Machine-learning estimates, not calculations

With ML-estimated HSE, we obtain for the complex formed by chlorine at the carbon position and indium at the carbon position in 4H-silicon carbide (remark: shallow levels aren't counted) a transition level above valence band (+1/0) of 2.44 eV.